Neural-network predictions for real and hypothetical materials (not simulated directly):

| Formula | Space group | Case | Method | Remark | Result |
|---|---|---|---|---|---|
| Ca3Mn2Te4 | C2/c | - | ML-HSE06 | - | predicted E$_{gap}$ 2.13 eV |
| Hg$_4$BeIn$_2$Te$_8$ | I-4m2 | - | ML-r2SCAN | - | E$_f$ -0.31 eV/atom |
| Ca$_4$Rh$_7$Sb$_6$ | Im-3m | - | ML-r2SCAN | - | shear elastic modulus 64 GPa |
| RbMnF$_3$(110) (Pm-3m) with a BeO(10-10) (P6$_3$mc) overlayer | - | - | ML-r2SCAN+rVV10 | this method failed a lab check | interface separation energy 1.05 J m⁻² |
| P$_{10}$H$_3$Br$_2$Cl$_2$ON$_2$ | P1 | - | ML-r2SCAN+rVV10 | - | conduction-band effective mass 3.2 m_e |
| MoB$_2$O$_6$ | P1 | H interstitial (H$_{i}$) | an ML model of the study of a defect (r2SCAN, against HSE06's band edges) | further charges may be stable | defect formation energy E$_f$ (E$_F$ at midgap, most favorable chemical potentials) -0.28 eV |
| SrGa$_2$Si$_2$(211) surface | P4/mmm | - | ML-r2SCAN | - | WF 3.71 eV |
| amorphous Hf94La4Ta2 oxide | - | - | ML-r2SCAN+rVV10 | a learned potential made the glass | formation energy per atom -3.73 eV/atom |
| BaRaS$_2$ | R-3m | - | ML-r2SCAN+rVV10 | - | conduction-band effective mass 0.45 m_e |
| NaAgAl$_2$S$_4$ | Pc | native S interstitial (S$_{i}$) | ML-r2SCAN+rVV10 with HSE06 band edges | further charges may be stable | (1+/0) defect level above the top of the valence band 0.61 eV |
| BaK2P6 | P-31m | - | ML-r2SCAN | - | predicted E$_{gap}$ 1.25 eV |
| C$_{10}$H$_6$N$_8$ | P2$_1$/c | F interstitial (F$_{i}$), in the growth environment that most promotes this defect | ML-r2SCAN with HSE06 band edges | further charges may be stable | formation energy ΔE$_f$ with the Fermi level at the center of the bandgap 1.66 eV |